Formula  Method  Remark  n-type barrier height [eV]
interface between Hf and SiGe(100)  ML-r²SCAN with HSE06 band edges  this method failed a lab check  0.4
MgRh on 6H-SiC(000-1)  ML-r²SCAN with HSE06 band edges  this method failed a lab check  1.5
interface between ErZn12 and ZnO(000-1)  ML-r²SCAN with HSE06 band edges  this method failed a lab check; 4f levels left out  0.1
interface between ScRh3 and AlP(001)  ML-r²SCAN with HSE06 band edges  this method failed a lab check  0.6
interface between HfRh3 and 3C-SiC(110)  ML-r²SCAN with HSE06 band edges  this method failed a lab check  0.7
interface between Sc3RuC4 and GaP(100)  ML-r²SCAN with HSE06 band edges  this method failed a lab check  0.9
interface between Ag3In and ZnS(110)  ML-r²SCAN with HSE06 band edges  this method failed a lab check  1.6
HfMo2 on InGaAs2(001)  ML-r²SCAN with HSE06 band edges  this method failed a lab check  -0.1